Output of a DFT surrogate for materials that may not exist:

[ML-r2SCAN meta-GGA] SrCaGa3Pt3Rh2 (Pm): interband ε_2 at 3 eV = 9.7
[ML-r2SCAN meta-GGA] Mg6V4Ga3Ir (P4/mmm): interband ε_2 at 3 eV = 17.2
[ML-r2SCAN meta-GGA] Ta5Ti2Zn5Ni4Mo2 (Cm): interband ε_2 at 3 eV = 19.3
[ML-r2SCAN meta-GGA] Hf2ZrAg9 (P4/mmm): interband ε_2 at 3 eV = 9.5
[ML-r2SCAN meta-GGA] YMn2GaC (Cmcm): interband ε_2 at 3 eV = 12.4
[ML-r2SCAN meta-GGA] LaMg11Zn (C2/m): interband ε_2 at 3 eV = 6.99
[ML-r2SCAN meta-GGA] L12 CoPd3: interband ε_2 at 3 eV = 11.3
[ML-r2SCAN meta-GGA] Ti4ZnHg4Pd3Pt5 (R3m): interband ε_2 at 3 eV = 19.3